Machine-learning estimates, not calculations

estimated DFT (r2SCAN) run on 4H-silicon carbide, Si-vacancy-assisted migration of Si-site Ni, charge state 0 finished: migration barrier = 4.25 eV
estimated hybrid DFT (HSE06) run on rhombohedral lithium tantalate, interstitial S (S(i)) diffusion, charge state 0 finished: migration barrier = 0.78 eV